To the reader: each result here is what a machine-learned model estimates the named functional would give, not a calculation or measurement. Some random noise has been added.

For the segregation energy (dopant energy at the best interface site minus that inside the semiconductor) of a substitutional Be atom located at the SiGe(001)/amorphous SiO1.22N0.52 boundary (remark: an idealized interface; a learned potential made the glass), ML-r2SCAN yields about -0.5 eV.
This section concerns a layer of Pt(001) on a substrate of Y2Si2O7(110) (thortveitite structure) with 7.6 C atoms per square nanometre sandwiched between them (remark: this method failed a lab check: a work of adhesion's change between two substrates), whose relaxed separation work in ML-r2SCAN+rVV10 is about 0.7 J/m2.
Using ML-r2SCAN+rVV10, we find that the relaxed film-substrate work of separation for Al-ended Ti2AlC(0001) (211 MAX structure) covered first with H at a dose of 7.2e14 cm^-2 and then with TiN(001) (remark: this method has passed no lab check, and failed one on pairs that react) is 1.4 J/m2.
ML-r2SCAN+rVV10 | the Nb(110)/TiO2-ended BaTiO3(001) (cubic perovskite structure) junction incorporating 7.4 atoms of F per square nanometre (remark: this method failed a lab check: a work of adhesion's change between two substrates) | relaxed work of separation (cost per unit area of detaching the film, with the impurity on the more favourable face) | about 1.6 J/m²
The ML-HSE06 total binding energy (fully separated minus clustered, neutral charge states throughout) for a vacant site bordered by two Bi and one S in substitutional positions in Si is 6.58 eV.
[ML-r2SCAN] The relaxed work of separation for Re(0001) deposited over O impurities at 7.4e14 cm⁻² on MoO2(010) (tugarinovite structure) (remark: not checked against measurements) is about 0.73 J/m².
The ML-r2SCAN prediction for the segregation energy of B on a host lattice site at the Ge(001) face beneath a layer of La5Si3 (remark: an idealized interface) is -0.73 eV.
With exchange and correlation described by ML-HSE06, the cluster binding energy (isolated neutral vacancy and dopants minus the neutral cluster) for a dopant-vacancy complex of composition MgSb2V in silicon is about 5.70 eV.
System: the S4V complex in silicon after capturing Zr at an interstitial site; functional: ML-HSE06; incremental binding energy (separate cluster and interstitial minus the combined complex, all neutral): 2.0 eV.
ML-HSE06 predicts the defect-pair binding energy (all species neutral, positive for attraction) for an extra Hf atom between lattice sites in the first coordination shell of H at a site normally held by Si in silicon to be about 3.0 eV.
Our ML-r2SCAN estimate of the interfacial segregation energy for the S_i defect at an interface site in the Ta2C/Si(001) stack (remark: an idealized interface) is about -2.7 eV.
With exchange and correlation described by ML-HSE06, the pair binding energy (energy of the isolated neutral defects minus that of the neutral pair) for Au at an interstitial site as a nearest neighbour of interstitial Ag in SiGe (F-43m) is about 0.92 eV.
Entry for a substitutional Mg atom located at the Si(110)/Os (hcp) boundary (remark: an idealized interface): ML-r2SCAN dopant segregation energy (positive if the dopant prefers the semiconductor interior to every interface site) = -3.6 eV.
With the ML-r2SCAN functional, the relaxed separation energy per unit area for a layer of Cu(111) on a substrate of MoO2(-101) (tugarinovite structure) with 7.4e14 atoms/cm² of C sandwiched between them (remark: not checked against measurements) works out to about 0.5 J/m².
